Surrogate-model predictions

ML-HSE06 run on HfSiO4 (I41/amd), single H interstitial with a single La atom replacing Hf as its nearest neighbour (remark: shallow levels aren't counted) finished: transition level above valence band (+1/0) = 0.18 eV
estimated HSE06 run on HfZrO4 (Pc), manganese at a hafnium site beside aluminum at a zirconium site, an ordered alloy (remark: shallow levels aren't counted) finished: 0/-1 charge-state transition energy above the VBM = 1.42 eV
estimated HSE06 run on 4H-SiC, Fe_C-O_i complex (remark: shallow levels aren't counted) finished: +2/+1 charge-state transition energy above the VBM = 0.88 eV
ML-estimated HSE06 run on monoclinic HfO2 (P21/c), Na interstitial with Lu occupying one Hf site as its nearest neighbour (remark: shallow levels aren't counted) finished: ε(+1/0) − E_V = 0.29 eV